Compound; Symmetry; Theory; Bulk modulus K [GPa]
mercury antimonide HgSb; C2/c; ML-DFT-PBEsol; 37